Machine-learning estimates, not calculations

## monoclinic hafnium oxide (P2_1/c), Li–Si complex (Li(Hf)–Si(Hf))
ML-predicted HSE06 results
pairing energy (Li(Hf)^• + Si(Hf)^× → (Li(Hf)-Si(Hf))^•, energy released on pairing): 1.28 eV

## diamond cubic Si (Fd-3m), P on Si's site next to interstitial Ni
ML-predicted HSE06 results
pairing energy (Fermi level at the conduction band minimum, energy released on pairing): -0.07 eV